{"compound": "amorphous Si56Y31B13 oxynitride with 60% N", "method": "ML-r2SCAN+rVV10", "remark": "a learned potential made the glass", "formation energy [eV/atom]": -2.04}
{"compound": "sodium magnesium chloride (Na2MgCl4)", "space_group": "P4_122", "system": "temperature: 300", "method": "ML-r2SCAN+rVV10", "mean lattice thermal conductivity with one isotope of each element at 300 K by the Boltzmann equation in r2SCAN [W/(m K)]": 1.49}
{"compound": "intermetallic Zr3Pd2CuZn3", "space_group": "P-62m", "method": "ML-r²SCAN", "estimated band gap [eV]": 0.00}
{"compound": "La3P6Pt3C2N4", "space_group": "P1", "method": "ML-r²SCAN", "plasma frequency [eV]": 2.22}
{"compound": "amorphous Bi39Ga17Ag44", "method": "ML-r2SCAN+rVV10", "remark": "a learned potential made the glass", "Young's modulus [GPa]": 40.5}
{"compound": "BaLa2Ir2H12Te", "space_group": "C2/m", "system": "Hf on La's site", "method": "an ML model of the study of a defect (r2SCAN, against HSE06's band edges)", "remark": "further charges may be stable", "defect's formation energy in mid-gap, under the growth that favours it [eV]": 1.66}
{"compound": "tantalum cobalt aluminum germanide (Ta2Co2AlGe)", "space_group": "P-4m2", "system": "(111) slab", "method": "ML-r²SCAN", "work function [eV]": 4.30}
{"compound": "(H3O)2H2P2O6", "space_group": "Pccn", "method": "ML-r2SCAN+rVV10", "mean electron mass [electron masses]": 1.09}